ML-DFT (r2SCAN) gives Mg2Nb2O7 [Fd-3m] a high-frequency dielectric constant of 5.2. an ML model of a dielectric-dependent hybrid+SOC predicts that the β-Al<sub>0.75</sub>In<sub>0.25</sub>GaO<sub>3</sub>–β-(Al<sub>0.375</sub>Ga<sub>0.625</sub>)<sub>2</sub>O<sub>3</sub> heterointerface, pseudomorphic on β-Al<sub>0.75</sub>In<sub>0.25</sub>GaO<sub>3</sub>(001) (remark: this method failed a lab check) has a CBO (second layer − the first layer) of 0.2 eV. ML-r²SCAN, quasi-harmonic to first order gives TlSbO<sub>4</sub> [R32] a r²SCAN orientation-averaged coefficient of linear thermal expansion at 300 K of 5 ×10⁻⁶ K⁻¹. ML-DFT (r2SCAN) predicts that Hf<sub>6</sub>Mn<sub>24</sub>In<sub>3</sub>N<sub>13</sub> [P-4n2] has a ΔH<sub>f</sub> of -0.7 eV atom⁻¹.